Estimated by a model fitted to DFT

1. LaGa₂(0001) (P6/mmm) grown on Cr(110) (Im-3m): surrogate r2SCAN+rVV10 work of separation 3.3 J/m²
2. Ti₅Se₄(110) (I4/m) grown on InSe(0001) (R3m): surrogate r2SCAN+rVV10 (remark: this method failed a lab check: work of separation) work of separation 0.4 J/m²
3. Ag(110) (Fm-3m) grown on ZnS(110) (F-43m): surrogate r2SCAN+rVV10 (remark: this method failed a lab check: work of separation) work of separation 0.8 J/m²
4. CoPt(101) (P4/mmm) grown on HoHg(111) (Pm-3m): surrogate r2SCAN+rVV10 work of separation 3.3 J/m²
5. P21/c Pd7Se2(001) on Fm-3m MnSe(100): surrogate r2SCAN+rVV10 (remark: this method failed a lab check: work of separation) work of separation 1.5 J/m²
6. P6/mmm YCo5(11-21) on Imma SiB3(100): surrogate r2SCAN+rVV10 (remark: this method failed a lab check: work of separation) work of separation 4.2 J/m²
7. AlB₂(0001) (P6/mmm) grown on Ti₃Ge(101) (I-4): surrogate r2SCAN+rVV10 work of separation 4.7 J/m²
8. Cmcm Pd3S(001) on P-3m1 Sb2Te(0001): surrogate r2SCAN+rVV10 work of separation 1.6 J/m²
9. Cu₃Au(111) (Pm-3m) grown on HgCdTe₂(001) (P-4m2) [zincblende (100)]: surrogate r2SCAN+rVV10 (remark: this method failed a lab check: work of separation) work of separation 1 J/m²
10. Cr₃C₂(001) (Pnma) grown on LaRh₂(111) (Fd-3m): surrogate r2SCAN+rVV10 work of separation 3.1 J/m²
11. NbGe₂(0001) (P6₂22) grown on ScNiSb(110) (F-43m): surrogate r2SCAN+rVV10 (remark: this method failed a lab check: work of separation) work of separation 2.4 J/m²
12. zinc blende-structured SiC(110)–Hf(0001) interface: surrogate r2SCAN+rVV10 (remark: this method failed its lab check) work of separation 4.1 J/m²